A fitted model's guesses for materials that may not exist

ML-r2SCAN+rVV10 run on amorphous Mo51Sc49 oxynitride with 19% N (remark: a learned potential made the glass) finished: formation energy E_f = -2.7 eV per atom
ML-r2SCAN+rVV10 run on glassy Ag15Ge55Te30 (remark: a learned potential made the glass) finished: formation energy E_f = 0.1 eV per atom
ML-r2SCAN+rVV10 run on glassy Ge26Sb15Se59 (remark: a learned potential made the glass) finished: formation energy E_f = -0.2 eV per atom
ML-r2SCAN run on amorphous Fe74P22Co4 (remark: a learned potential made the glass) finished: formation energy E_f = -0.1 eV per atom